Surrogate-model predictions for known or invented materials (not simulated directly):

YPS4 in P-1
functional: ML-r2SCAN+SOC
r2SCAN gap with the coupling: 2.37 eV

rubidium tantalate (RbTaO3) in P2_1/c, absolute temperature 300 K
functional: ML-r2SCAN
lattice thermal diffusivity: 0.69 mm²/s

Cu2YSi2 in Pc
functional: ML-r2SCAN
largest spin moment within a sphere: 0.24 μB

CaSc2InO6 in R3
functional: ML-r2SCAN
resistivity times mean free path along best axis: 45.2 ×10⁻¹⁶ Ω m²

Sn2GaMgBa in I-4m2
functional: ML-r2SCAN
states at Fermi level with spin-orbit coupling: 0.392 per eV per atom

Al3BeZr2 in R-3m
functional: ML-r2SCAN
density: 4.59 g/cm³

H2TcI6 in R-3
functional: ML-r2SCAN+rVV10 shifted to the HSE06 gap
refractive index at 589 nm (across c): 3.34

Cr3Ca5O12 in P-62m, absolute temperature 300 K
functional: ML-r2SCAN
heat capacity weighted anharmonic linewidth percent of frequency: 3.95